Machine-learning estimates for real and hypothetical materials

AgSn/a-Al$_{2}$O$_{3}$ interface, with 7 O/nm² at the interface by ML-r2SCAN meta-GGA (remark: a learned potential made the glass) → unrelaxed work of separation 2.51 J/m²
W$_{3}$Cr/a-ZrO$_{2}$ interface by ML-r2SCAN meta-GGA (remark: a learned potential made the glass) → unrelaxed work of separation 3.16 J/m²
Zr$_{3}$Pb/a-HfO$_{2}$ interface, with 7 O/nm² at the interface by ML-r2SCAN meta-GGA (remark: a learned potential made the glass) → unrelaxed work of separation 3.30 J/m²
crystalline W$_{3}$Tc/a-ZrO$_{2}$ interface, with 4.5 O/nm² at the interface by ML-r2SCAN meta-GGA (remark: a learned potential made the glass) → unrelaxed work of separation 3.23 J/m²